AsN$_2$Rb [C2/c, monoclinic] by ML-DFT (r2SCAN) → estimated least direct gap 3.0 eV
Sr4ScMoReO12 [R3m] by ML-DFT (r2SCAN) → estimated least direct gap 2.0 eV
F$_6$STl [R$\bar{3}$m, rhombohedral] by ML-hybrid DFT (HSE06) → estimated least direct gap 4.8 eV
Li$_3$O$_5$Te [P4/nmm, tetragonal] by ML-r2SCAN+U → estimated least direct gap 1.1 eV
Sr9Ca3SiGe3S4O16 [P-1] by ML-DFT (r2SCAN) → estimated least direct gap 3.6 eV
K$_2$LaPuSe$_4$ [P2/m, monoclinic] by ML-hybrid DFT (HSE06) → estimated least direct gap 2.3 eV
RbMgF3 [Pm-3m] by ML-hybrid DFT (HSE06) → estimated least direct gap 9.4 eV
Na$_2$NbS$_4$Tl [Fmm2, orthorhombic] by ML-r2SCAN+rVV10 → estimated least direct gap 2.2 eV
HfO$_6$Te$_2$ [P2$_1$/c, monoclinic] by ML-GW (G0W0@r2SCAN) → estimated least direct gap 6.1 eV
NiAl7W12O48 [P1] by ML-hybrid DFT (HSE06) → estimated least direct gap 2.4 eV
Br$_4$CuLi$_2$ [C2/m, monoclinic] by ML-hybrid DFT (HSE06) → estimated least direct gap 2.3 eV
C14H10Li2O6 [P21/c] by ML-hybrid DFT (HSE06) → estimated least direct gap 2.9 eV
BiInNiO$_6$ [P4$_2$nm, tetragonal] by ML-hybrid DFT (HSE06) → estimated least direct gap 1.3 eV
LaNi4O8 [R-3m] by ML-GW (G0W0@r2SCAN) → estimated least direct gap 1.0 eV
NO$_7$RuV [P2$_1$/m, monoclinic] by ML-r2SCAN+rVV10 → estimated least direct gap 0.9 eV
BiO$_6$SiV [P$\bar{1}$, triclinic] by ML-r2SCAN+rVV10 → estimated least direct gap 2.6 eV